Ni₂In₃ deposited on F-terminated diamond(111) was studied in ML-DFT-r2SCAN, where its interface energy per unit area equals -4.81 J/m2.

ZrVSi on ZnO(10-10) was studied in ML-DFT-r2SCAN, where its interface energy per unit area equals -1.15 J/m2.

Within ML-DFT-r2SCAN, Mo2C on SiGe(110) is found to have an interface energy per unit area of 1.36 J/m2.

Within ML-DFT-r2SCAN, Ni₂P deposited on ZnO(101̄0) is found to have an interface energy per unit area of 1.16 J/m2.

Within ML-DFT-r2SCAN, Nb₃Pt deposited on AlAs(001) is found to have an interface energy per unit area of 0.97 J/m2.

Within ML-DFT-r2SCAN, Sm deposited on CdTe(110) is found to have an interface energy per unit area of -2.19 J/m2.

Within ML-DFT-r2SCAN, Zr5Si3 on AlN(000-1) is found to have an interface energy per unit area of 2.16 J/m2.

Hf on ZnSe(110) was studied in ML-DFT-r2SCAN, where its interface energy per unit area equals -0.28 J/m2.

Within ML-DFT-r2SCAN, TiRh3 on GaAs(110) is found to have an interface energy per unit area of 0.36 J/m2.

PdCu₃ deposited on AlGaSb₂(110) was studied in ML-DFT-r2SCAN, where its interface energy per unit area equals 0.28 J/m2.

HfMo₂ deposited on c-BN(110) was studied in ML-DFT-r2SCAN, where its interface energy per unit area equals 3.22 J/m2.

RhPb2 on ZnO(0001) was studied in ML-DFT-r2SCAN, where its interface energy per unit area equals 1.01 J/m2.

Within ML-DFT-r2SCAN, HfN deposited on H-terminated diamond(100) is found to have an interface energy per unit area of 1.59 J/m2.

Within ML-DFT-r2SCAN, Nb₂Se₃ deposited on AlGaSb₂(110) is found to have an interface energy per unit area of 0.57 J/m2.

Within ML-DFT-r2SCAN, CaBi2 on diamond(110) is found to have an interface energy per unit area of 4.04 J/m2.

Within ML-DFT-r2SCAN, TiNiGa deposited on InAlAs₂(110) is found to have an interface energy per unit area of 0.83 J/m2.

Within ML-DFT-r2SCAN, V₂C deposited on c-BN(001) is found to have an interface energy per unit area of 4.02 J/m2.

Within ML-DFT-r2SCAN, NbSi₂ deposited on O-terminated diamond(110) is found to have an interface energy per unit area of -1.55 J/m2.

Au₃Cu deposited on ZnO(0001̄) was studied in ML-DFT-r2SCAN, where its interface energy per unit area equals 1.00 J/m2.

Bi deposited on BP(110) was studied in ML-DFT-r2SCAN, where its interface energy per unit area equals 1.61 J/m2.

Hf₅Sn₃ deposited on 6H-SiC(0001̄) was studied in ML-DFT-r2SCAN, where its interface energy per unit area equals 1.51 J/m2.

Within ML-DFT-r2SCAN, PdGa deposited on BeTe(001) is found to have an interface energy per unit area of 1.00 J/m2.

Within ML-DFT-r2SCAN, Sc₅Sn₃ deposited on β-Ga₂O₃(100) is found to have an interface energy per unit area of -4.30 J/m2.

Within ML-DFT-r2SCAN, Nb₂Se₃ deposited on AlN(101̄0) is found to have an interface energy per unit area of 2.17 J/m2.